| Compound | Space group | Theory | Im ε_inter at ħω = 0.75 eV |
|---|---|---|---|
| Ca₅Ge₂Au | I4/mcm | ML-r2SCAN meta-GGA | 19.8 |
| LiTh₃Fe₃Pd₅Pt₆ | R3̄ | ML-r2SCAN meta-GGA | 44.5 |
| ordered SnSe₀.₅S₀.₅ | P4/mmm | ML-r2SCAN+rVV10 | 14.4 |
| Mg₂Cu₁₀RuRh₃ | P3̄ | ML-r2SCAN meta-GGA | 59 |
| Y₂Ir₄Ga₃ | Cmce | ML-r2SCAN meta-GGA | 52 |
| CuPdPtIn₂ | P4/nmm | ML-r2SCAN meta-GGA | 40.4 |
| LaS6Zn6 | Immm | ML-r2SCAN meta-GGA | 2.31 |
| CaOsB₂ | Pnma | ML-r2SCAN meta-GGA | 27.3 |
| Y₂Fe₅Rh₂ | P4/mmm | ML-r2SCAN meta-GGA | 46.1 |
| MnGa₆Po₂Rh₂ | C2/m | ML-r2SCAN meta-GGA | 29.9 |
| ZrPd9Bi2 | P4/mmm | ML-r2SCAN meta-GGA | 42.2 |
| Sr2Mg3 | Fdd2 | ML-r2SCAN meta-GGA | 54 |
| Ga₃AsTe₃ | Cm | ML-r2SCAN+rVV10 | 0.441 |
| SrGa₃ | P6₃/mmc | ML-r2SCAN meta-GGA | 41.3 |
| Ba₃Cu₉Ge₂ | Immm | ML-r2SCAN meta-GGA | 39.3 |
| Y₃Mg₁₂Zn₄Ag₂ | R3̄m | ML-r2SCAN meta-GGA | 64 |
| Y₄BiInO | Cmcm | ML-r2SCAN meta-GGA | 29.3 |
| ScCu₂In₂ | Immm | ML-r2SCAN meta-GGA | 36.1 |
| SPt₄In | F4̄3m | ML-r2SCAN meta-GGA | 38.8 |
| SrLaAu | P2₁/c | ML-r2SCAN meta-GGA | 43.9 |
| Ba₂La₂In | C2/c | ML-r2SCAN meta-GGA | 43.3 |
| LaAu₉Si₄ | I4/mcm | ML-r2SCAN meta-GGA | 48.4 |
| La2Si | P63/mmc | ML-r2SCAN meta-GGA | 35.7 |
| ZrTiGa₄Au₂ | P4/mmm | ML-r2SCAN meta-GGA | 38.6 |
| Hf₆Mo₅In | Immm | ML-r2SCAN meta-GGA | 65 |
| ThGe | Cmcm | ML-r2SCAN meta-GGA | 40.5 |
| Au₂ScP₂ | Cm | ML-r2SCAN meta-GGA | 15.0 |
| Zr₂Ni₂In | P4₂/mnm | ML-r2SCAN meta-GGA | 43.9 |
| Zr12YNi3 | P4/mmm | ML-r2SCAN meta-GGA | 70 |
| CaCrAgGe | Cm | ML-r2SCAN meta-GGA | 21.8 |
| Ga₃Si₃Ag₂ | P4̄m2 | ML-r2SCAN meta-GGA | 27.7 |
| Nb3Ni6Bi3AsSe | Fmm2 | ML-r2SCAN meta-GGA | 36.0 |